# A fitted model's guesses for real and hypothetical materials

crystal  space group  system  method  remark  formation energy with Fermi level at valence band top (charge 0) [eV]
Ag2CdSnSeS3  Cm, monoclinic  N at the S position, under the most favorable growth conditions for the defect  ML-r²SCAN+rVV10 with HSE06 band edges  further charges may be stable  3.63
SnGeO4  I4_1md, tetragonal  Ge on the Sn site, under the most favorable growth conditions for the defect  ML-r²SCAN with HSE06 band edges  further charges may be stable  -0.09